Properties predicted by machine learning for materials that may not exist (not first-principles results)

We ran ML-DFT-r2SCAN on SrRbAlF6 (P-31c, #163) and found that its minimum lattice contribution to the thermal conductivity is 0.69 W m⁻¹ K⁻¹.